| crystal | functional | remark | result |
|---|---|---|---|
| La2O3–SiO2–TiO2 glass (30.7 mol% La2O3, 61.4 mol% SiO2, 7.8 mol% TiO2) | ML-r²SCAN | a learned potential made the glass | estimated Eg including tail states 3.9 eV |
| La0.45Si0.32Y0.19Ti0.04ON0.45 glass | ML-r²SCAN | a learned potential made the glass | estimated Eg including tail states 2.9 eV |
| SiO2–La2O3–MgO glass (76.7 mol% SiO2, 16.3 mol% La2O3, 7 mol% MgO) | ML-r²SCAN | a learned potential made the glass | estimated Eg including tail states 4.5 eV |
| Te52As22Sb15Ti11 glass | ML-HSE06 | a learned potential made the glass | estimated gap without tail states 1.4 eV |
| amorphous Si85Sc15 oxynitride with 30% N | ML-HSE06 | a learned potential made the glass | estimated Eg including tail states 4.4 eV |
| amorphous Mg50Si41Ta9 oxide | ML-r²SCAN | a learned potential made the glass | estimated Eg including tail states 4.2 eV |
| Se64S23Ge13 glass | ML-r²SCAN+D3 | a learned potential made the glass | estimated gap without tail states 1.9 eV |
| Te46Ge30S21Si3 glass | ML-r²SCAN+D3 | a learned potential made the glass | estimated gap without tail states 1.1 eV |
| amorphous As43Sb10Se30Te17 | ML-r²SCAN+D3 | a learned potential made the glass | estimated gap without tail states 1.3 eV |
| SiO2–Al2O3–Y2O3 glass (65.8 mol% SiO2, 26.2 mol% Al2O3, 8.1 mol% Y2O3) | ML-HSE06 | a learned potential made the glass | estimated Eg including tail states 5.7 eV |
| amorphous Sr48As44Ta8 oxynitride with 15% N | ML-HSE06 | a learned potential made the glass | estimated Eg including tail states 4.0 eV |
| amorphous Si80Y13Al7 oxynitride with 23% N | ML-HSE06 | a learned potential made the glass | estimated Eg including tail states 4.8 eV |
| amorphous S47Se53 | ML-r²SCAN+D3 | a learned potential made the glass | estimated gap without tail states 2.0 eV |
| Se77Ge17As6 glass | ML-HSE06 | a learned potential made the glass | estimated gap without tail states 2.4 eV |
| Se64Ga30Si6 glass | ML-r²SCAN+D3 | a learned potential made the glass | estimated gap without tail states 1.9 eV |
| S55Ga22Ge18Si5 glass | ML-HSE06 | a learned potential made the glass | estimated gap without tail states 2.6 eV |
| amorphous As51Y33Al16 oxynitride with 27% N | ML-HSE06 | a learned potential made the glass | estimated Eg including tail states 3.8 eV |
| amorphous Ge41Sb12As32Se15 | ML-HSE06 | a learned potential made the glass | estimated gap without tail states 1.4 eV |
| amorphous As62Al21Ta17 oxynitride with 37% N | ML-HSE06 | a learned potential made the glass | estimated Eg including tail states 3.2 eV |
| Se60Si32Sb8 glass | ML-r²SCAN+D3 | a learned potential made the glass | estimated gap without tail states 2.1 eV |
| Se48Ge35S9As8 glass | ML-r²SCAN+D3 | a learned potential made the glass | estimated gap without tail states 1.6 eV |
| Al2O3–La2O3–SiO2–Y2O3 glass (49.5 mol% Al2O3, 25.2 mol% La2O3, 19.8 mol% SiO2, 5.4 mol% Y2O3) | ML-r²SCAN | a learned potential made the glass | estimated Eg including tail states 4.2 eV |
| Te57Se20Ga16Si7 glass | ML-r²SCAN+D3 | a learned potential made the glass | estimated gap without tail states 1.1 eV |
| SiO2–Al2O3–Sc2O3–TiO2 glass (57.9 mol% SiO2, 24.3 mol% Al2O3, 7.2 mol% Sc2O3, 10.5 mol% TiO2) | ML-HSE06 | a learned potential made the glass | estimated Eg including tail states 4.7 eV |